Approximate values from a learned model for materials that may not exist (not calculations).

We ran ML-r²SCAN+rVV10 on ordered AlSb₀.₅P₀.₅ [P1] and found that its electron mass (along c) is 0.4 m_e.

We ran ML-r²SCAN+rVV10 on CsK₂Ca₂Br₇ [I4/mmm] and found that its electron mass (along c) is 0.5 m_e.

When AcBi₂O₄F [P4/mmm] is calculated with ML-r2SCAN meta-GGA, the electron mass (along c) is 0.5 m_e.

We ran ML-r²SCAN+rVV10 on K2LiTaSe4 [Fddd] and found that its electron mass (along c) is 2.1 m_e.

When ZnP2N4 [I-42d] is calculated with ML-r2SCAN meta-GGA, the electron mass (along c) is 0.8 m_e.

We ran ML-r²SCAN+rVV10 on Sr₃Hg₂As₁₈ [P2/c] and found that its electron mass (along c) is 0.4 m_e.

When Sr₃In₄O₉ [R3] is calculated with ML-r2SCAN meta-GGA, the electron mass (along c) is 0.28 m_e.

When GeWO₄ [Cmmm] is calculated with ML-r²SCAN+U, the electron mass (along c) is 0.8 m_e.

We ran ML-r2SCAN meta-GGA on Rb₃EuSi₂O₇ [P6₃/mmc] and found that its electron mass (along c) is 11 m_e.

We ran ML-r2SCAN meta-GGA on Na2HoSO4(PO4) [Ibca] and found that its electron mass (along c) is 0.5 m_e.

We ran ML-r²SCAN+rVV10 on KSm₂AgS₄ [P3] and found that its electron mass (along c) is 1.7 m_e.

When CaBi₆O₄(PO₄)₄ [P1̄] is calculated with ML-r²SCAN+rVV10, the electron mass (along c) is 1.7 m_e.